Estimated by a model fitted to DFT

| Compound | Symmetry | Case | Functional | Remark | Result |
|---|---|---|---|---|---|
| alpha-quartz silicon(IV) oxide | P3221, trigonal | (B_{Si} + As_{O}) complex | estimated HSE | - | Eb (energy released on pairing) for (As_{O}–B_{Si})^••• formed from As_{O}^•• + B_{Si}^• 5.03 eV |
| monoclinic zirconium(IV) oxide | - | (La_{Zr} + As_{Zr}) complex | ML-HSE | shallow levels aren't counted | (0/2-) thermodynamic transition level below the conduction band edge 1.78 eV |
| gallium monoarsenide (GaAs) | - | (V_{As} + Re_{Ga}) complex | surrogate HSE | shallow levels aren't counted | (1+/0) thermodynamic transition level above the valence band edge 0.62 eV |
| alpha-quartz germanium(IV) oxide | P3121, trigonal | (N_{O} + Mo_{Ge}) complex | ML-predicted HSE | - | Eb (energy released on pairing) for (Mo_{Ge}–N_{O})^•• formed from Mo_{Ge}^•• + N_{O}^× 0.45 eV |
| bixbyite diindium trioxide | - | (C_{i} + O_{In}) complex | ML-estimated HSE | - | Eb (energy released on pairing) for neutral pair from neutral constituents 4.55 eV |
| m-hafnium(IV) oxide | - | (Cr_{i} + Mg_{Hf}) complex | ML-predicted HSE | - | Eb (energy released on pairing) for (Mg_{Hf}–Cr_{i})′′ formed from Mg_{Hf}′′ + Cr_{i}^× 0.65 eV |
| 3C-carborundum | F-43m, cubic | (F_{i} + O_{C}) complex | ML-HSE | - | Eb (energy released on pairing) for (O_{C}–F_{i})^• formed from O_{C}^•• + F_{i}′ 2.79 eV |
| cubic boron monoarsenide | - | (N_{i} + Ge_{B}) complex | estimated HSE | - | Eb (energy released on pairing) for neutral pair from neutral constituents 1.76 eV |
| 2H-moly disulfide | P63/mmc, hexagonal | (Na_{i} + Zn_{Mo}) complex | ML-estimated HSE | shallow levels aren't counted | (0/1-) thermodynamic transition level above the valence band edge 0.17 eV |
| elemental silicon (Si) | - | (Fe_{i} + Pt_{Si}) complex | ML-HSE | shallow levels aren't counted | (0/1-) thermodynamic transition level above the valence band edge 0.93 eV |
| wurtzite GaN | P63mc | Nb on Ga's site next to interstitial Ni | ML-HSE | shallow levels aren't counted | (3+/2+) thermodynamic transition level above the valence band edge 0.64 eV |
| cadmium(II) telluride (CdTe) | - | V_{Cd}-mediated Nb_{Cd} diffusion, neutral | ML-predicted HSE | - | migration barrier 1.7 eV |
| β-gallium sesquioxide | C2/m, monoclinic | (Hf_{Ga} + Fe_{Ga}) complex | ML-estimated HSE | shallow levels aren't counted | (1+/0) thermodynamic transition level above the valence band edge 3.24 eV |
| cubic Sc2O3 | Ia-3 | Ag on Sc's site next to Si on O's site | surrogate HSE | - | Eb (energy released on pairing) for n-type limit, EF = Ec -0.29 eV |
| α-aluminum(III) oxide | R-3c, rhombohedral | (F_{i} + Mn_{Al}) complex | ML-HSE | shallow levels aren't counted | (0/1-) thermodynamic transition level above the valence band edge 2.66 eV |
| InGaZnO4 | P2/m | La on Ga's site next to Sn on Zn's site, an ordered alloy | ML-estimated HSE | - | Eb (energy released on pairing) for (La_{Ga}–Sn_{Zn})^•• formed from La_{Ga}^× + Sn_{Zn}^•• 0.1 eV |
| indium monophosphide (InP) | - | (V_{P} + Ti_{In}) complex | estimated HSE | shallow levels aren't counted | (1+/0) thermodynamic transition level above the valence band edge 0.93 eV |
| zinc-blende ZnS | F-43m, cubic | (Li_{i} + Br_{S}) complex | surrogate HSE | shallow levels aren't counted | (2+/0) thermodynamic transition level above the valence band edge 2.5 eV |
| wurtzite AlN | P63mc | interstitial Cl next to interstitial H | ML-estimated HSE | - | Eb (energy released on pairing) for (Cl_{i}–H_{i})′′ formed from Cl_{i}′ + H_{i}′ -0.03 eV |
| h-boron nitride | - | (Y_{B} + C_{B}) complex | estimated HSE | shallow levels aren't counted | (0/1-) thermodynamic transition level above the valence band edge 4.84 eV |
| carbon (C) | Fd-3m, cubic | (S_{C} + Br_{C}) complex | ML-predicted HSE | - | Eb (energy released on pairing) for (Br_{C}–S_{C})^••• formed from Br_{C}^• + S_{C}^•• -1.2 eV |
| gallium monophosphide (GaP) | - | (Ga_{P} + Al_{Ga}) complex | ML-HSE | shallow levels aren't counted | (1+/0) thermodynamic transition level above the valence band edge 0.37 eV |
| rutile tin(IV) oxide | P42/mnm, tetragonal | Fe hopping between interstitial positions, neutral | surrogate r²SCAN | - | migration barrier 0.35 eV |
| cuprite (red copper oxide) | - | (Ni_{i} + Cl_{O}) complex | ML-predicted HSE | shallow levels aren't counted | (1+/0) thermodynamic transition level below the conduction band edge 0.9 eV |